Estimates for ideal, clean interfaces

an orthorhombic Pd7Se4(110)/rhombohedral HgIn(10-14) junction was studied in ML-estimated r2SCAN+rVV10, where its ideal work of separation equals 1.98 J/m^2.

Within ML-estimated r2SCAN+rVV10, a hexagonal niobium digermanide (10-10)/cubic strontium telluride (100) junction (remark: this method failed a lab check: work of separation) is found to have an ideal work of separation of 0.86 J/m^2.

a tetragonal V3B2(100)/hexagonal tungsten mononitride (10-10) junction was studied in ML-estimated r2SCAN+rVV10, where its ideal work of separation equals 4.27 J/m^2.

Within ML-estimated r2SCAN+rVV10, P63/mmc Dy(0001) on R-3m B13C2(0001) is found to have an ideal work of separation of 4.2 J/m^2.

Within ML-estimated r2SCAN+rVV10, I4/mcm Mo5Si3(110) on Pm-3m ZrRh3(110) is found to have an ideal work of separation of 4.96 J/m^2.

a hexagonal thallium(10-10)/tetragonal strontium bromide (110) junction was studied in ML-estimated r2SCAN+rVV10 (remark: this method failed a lab check: work of separation), where its ideal work of separation equals 0.27 J/m^2.

Within ML-estimated r2SCAN+rVV10, Cmcm ScGe2(010) on R-3m RbLuO2(0001) (remark: this method failed a lab check: work of separation) is found to have an ideal work of separation of 0.54 J/m^2.

Within ML-estimated r2SCAN+rVV10, a cubic nickel monoaluminide (110)/orthorhombic BaCu2S2(100) junction (remark: this method failed a lab check: work of separation) is found to have an ideal work of separation of 1.76 J/m^2.

Pm-3n V3Sn(100) on Ia-3 Pr2O3(100) was studied in ML-estimated r2SCAN+rVV10 (remark: this method failed a lab check: work of separation), where its ideal work of separation equals 2.04 J/m^2.

Within ML-estimated r2SCAN+rVV10, a cubic gadolinium antimonide (100)/orthorhombic dicalcium stannide (100) junction (remark: this method failed a lab check: work of separation) is found to have an ideal work of separation of 1.16 J/m^2.

Within ML-estimated r2SCAN+rVV10, an orthorhombic chromium monoboride (010)/tetragonal Ca4Bi2O(001) junction (remark: this method failed a lab check: work of separation) is found to have an ideal work of separation of 1.59 J/m^2.

Within ML-estimated r2SCAN+rVV10, a rhenium(0001)/Sr-terminated strontium zirconate (010) (orthorhombic perovskite structure) stack (remark: this method failed a lab check: a work of adhesion's change between two substrates) is found to have an ideal work of separation of 0.99 J/m^2.

Within ML-estimated r2SCAN+rVV10, Pm-3m TbMg(100) on Fm-3m Mg2Ge(110) (remark: this method failed a lab check: work of separation) is found to have an ideal work of separation of 1.88 J/m^2.

a tetragonal Nb5Se4(100)/cubic Ta3Al2C(100) junction was studied in ML-estimated r2SCAN+rVV10, where its ideal work of separation equals 1.83 J/m^2.

Pt(111) on Al-ended Ti2AlC(0001) (211 MAX structure) was studied in ML-estimated r2SCAN+rVV10 (remark: this method has passed no lab check, and failed one on pairs that react), where its ideal work of separation equals 4.92 J/m^2.

Within ML-estimated r2SCAN+rVV10, R-3m B13C2(01-12) on Pm-3m ScAl3(111) is found to have an ideal work of separation of 3.66 J/m^2.